Machine-learning estimates, not calculations

formula	space group	system	method	remark	result
wurtzite AlN	-	substitutional La on the Al site paired with vanadium at an interstitial site	ML-estimated HSE06 hybrid DFT	shallow levels aren't counted	(3+/2+) triple donor level above the valence band 1.59 eV
α-quartz SiO2	-	Re at a Si site next to an extra, interstitial Na atom	ML-estimated HSE06	shallow levels aren't counted	-1/-2 ionization level above the VBM 7.53 eV
monoclinic HfO2	-	Ag substituting for Hf in the first coordination shell of one F atom in place of a host O atom	ML-estimated HSE06	shallow levels aren't counted	transition level for -1/-2 relative to the VBM 1.79 eV
alpha-Al2O3	R-3c	one Ba atom in place of a host Al atom immediately neighbouring the Zn-on-Al substitution	ML-HSE06	shallow levels aren't counted	ε(+2/+1) − E_V 0.5 eV
hexagonal GaN	-	complex of nitrogen replacing a gallium atom and substitutional phosphorus on the gallium sublattice	estimated HSE06	shallow levels aren't counted	+1/0 level relative to the VBM 2.76 eV
β-Ga2O3	-	Fe replacing a Ga atom beside B replacing a Ga atom	ML-estimated HSE06	shallow levels aren't counted	E(0/-1) − E_VBM 3.69 eV
HfZrO4	Pc	C_O substitution next to a Re_Hf substitution, an ordered alloy	ML-HSE06	shallow levels aren't counted	transition level above valence band (-3/-4) 5.33 eV
Si2N2O	Cmc21	O on N's site next to a vacancy of O	ML-estimated HSE06	shallow levels aren't counted	position of the +1/0 level above the VBM 4.1 eV